At the ML-r2SCAN with HSE06 band edges level, 3C-SiC (110) with a V overlayer (remark: this method failed a lab check) shows an electron barrier of 0.27 eV.

At the ML-HSE06 level, the point defect Ga$_{Si}$ in Ga4 Mg2 O18 Si5 (Cccm, No. 66) (remark: further charges may be stable) shows a transition level above valence band (0/-1) of 1.29 eV.